Machine-learning estimates, not calculations

Within surrogate HSE06 hybrid DFT, the Li–N complex (Li_i–N_Ge) in Ge is found to have a pairing energy (> 0 is attractive) for neutral pair from neutral constituents of 1.35 eV.
Within ML-estimated HSE06 hybrid DFT, the K–P complex (K_i–P_Si) in α-quartz SiO2 is found to have a pairing energy (> 0 is attractive) for (P_Si-K_i)[2+] from P_Si[+] + K_i[+] of -1.16 eV.
Within ML-estimated HSE06 hybrid DFT, the N–Be complex (N_i–Be_Si) in 4H-SiC is found to have a pairing energy (> 0 is attractive) for Fermi level at the valence band maximum of 3.29 eV.
The Te–P complex (Te_O–P_O) in rutile SnO2 [P4_2/mnm] was studied in surrogate HSE06 hybrid DFT, where its pairing energy (> 0 is attractive) for Fermi level at the valence band maximum equals -3.18 eV.
Within surrogate HSE06 hybrid DFT, the P–La complex (P_O–La_Hf) in monoclinic HfO2 is found to have a pairing energy (> 0 is attractive) for (La_Hf-P_O)[2-] from La_Hf[-] + P_O[-] of -0.11 eV.
Within ML-predicted HSE06 hybrid DFT, the S–La complex (S_As–La_Ga) in GaAs is found to have a pairing energy (> 0 is attractive) for (La_Ga-S_As)[+] from La_Ga[0] + S_As[+] of 0.37 eV.
The H–W complex (H_i–W_B) in c-BN was studied in ML-estimated HSE06 hybrid DFT, where its pairing energy (> 0 is attractive) for (W_B-H_i)[-] from W_B[0] + H_i[-] equals 1.99 eV.
The Zn–C complex (Zn_Cd–C_Te) in CdTe was studied in estimated HSE06 hybrid DFT, where its pairing energy (> 0 is attractive) for Fermi level at the valence band maximum equals 0.13 eV.
Within ML-estimated HSE06 hybrid DFT, the Cl–O complex (Cl_i–O_C) in C [Fd-3m] is found to have a pairing energy (> 0 is attractive) for (O_C-Cl_i)[0] from O_C[0] + Cl_i[0] of 4.46 eV.
The Sc–As complex (Sc_Al–As_N) in AlN was studied in ML-estimated HSE06 hybrid DFT, where its pairing energy (> 0 is attractive) for (As_N-Sc_Al)[3+] from As_N[3+] + Sc_Al[0] equals 0.58 eV.
Within ML-predicted HSE06 hybrid DFT, the Na–Ag complex (Na_i–Ag_Si) in Si is found to have a pairing energy (> 0 is attractive) for (Ag_Si-Na_i)[+] from Ag_Si[0] + Na_i[+] of 0.37 eV.
Fe on Zn's site next to Zn on Ga's site in InGaZnO4 [P2/m] (an ordered alloy) was studied in surrogate HSE06 hybrid DFT, where its pairing energy (> 0 is attractive) for (Fe_Zn-Zn_Ga)[-] from Fe_Zn[0] + Zn_Ga[-] equals 0.06 eV.